Rough figures, taken from calculations and perturbed at random.

Density functional theory with approximate r²SCAN puts the migration barrier (in all three dimensions) for migration of the P_As–V_As pair in zinc-blende gallium arsenide (F-43m, -1 charge state) at about 2.51 eV.
The approximate HSE06 with spin–orbit coupling functional places the electron barrier from the first layer into the second for InxAl1−xN (x = 0.0625)/AlxGa1−xN (x = 0.4375), pseudomorphic on AlN(0001) at -0.28 eV.
As for the (Y_Zr–Al_Si) defect complex in tetragonal ZrSiO4 (zirconium silicate) (I41/amd) (remark: the host may rearrange around Al_Si–Y_Zr(+1)), the binding energy (positive if they attract) (Fermi level at the valence band's top) with approximate HSE06 comes out at about -0.09 eV.
Q: What is the approximate HSE06 transition level below conduction band (+3/+2) for a vacancy of O next to a vacancy of O in hexagonal La2O3 (P-3m1)? A: about 1.6 eV.
The value we adopt for the approximate r²SCAN migration barrier (in all three dimensions) of migration of the Sn_In–V_In pair in bixbyite indium oxide (Ia-3, -2 charge state) is 2.6 eV.
Approximate HSE06 transition level above valence band (0/-2) for the (H_i–P_Si) defect complex in beta-silicon nitride: about 4.16 eV.
Within the approximate r2SCAN+rVV10 with HSE06 band edges approximation, the electron barrier from the lower sheet into the upper for arsenene on SnS2 takes the value about 1.4 eV.
The entry for the (N_O–N_O) defect complex in cubic scandium oxide records the approximate HSE06 binding energy (positive if they attract) (between neutral defects) as about 1.05 eV.
Approximate r2SCAN+rVV10 with HSE06 band edges | the 2D heterostructure MoTeS/phosphorene (remark: this method failed a lab check: barrier for holes) | hole barrier from the lower sheet into the upper | 0.7 eV
Applied to Sb for Ge in plane 4 (site 4, with 1 Ge and 3 Si as neighbours) at a contact of amorphous Ti0.50(Si,Ge)0.50 on Si0.5Ge0.5, sample 9, approximate r2SCAN (VASP, relaxed, spin orbit: False) gives the shift of the electron barrier as about -0.52 eV.
The approximate r2SCAN+rVV10 with HSE06 band edges result for the electron barrier of P-3m1 Ta2C(01-11) on F-43m GaP(110) (remark: this method failed a lab check: a barrier's change between two metals on one substrate) is 0.3 eV.
The valence offset (film less substrate) obtained with approximate r2SCAN+rVV10 with HSE06 band edges for rhombohedral RbErO2(0001) deposited on trigonal GeO2(10-10) (remark: 4f levels left out) is about 4.54 eV.
The predicted metastable transition level above valence band (+1/0) for a vacancy of O next to a vacancy of O in rutile TiO2 (P42/mnm) (remark: sensitive to the host's soft mode), using approximate HSE06, is 2.94 eV.
The value we adopt for the approximate r²SCAN upper bound on the migration barrier (in all three dimensions) of diffusion of interstitial Mg in hexagonal lanthanum oxide (P-3m1, +2 charge state) (remark: The lowest form's or the saddle's largest moves, in the smaller cell and then in HSE06, add up to over 0.8 Å, so HSE06's value is less sure) is about 2.1 eV.
In this work, the hole barrier from the lower sheet into the upper for HfS3 on MoS2 (remark: this method failed a lab check: barrier for holes) at the approximate r2SCAN+rVV10 with HSE06 band edges level is about 0.76 eV.
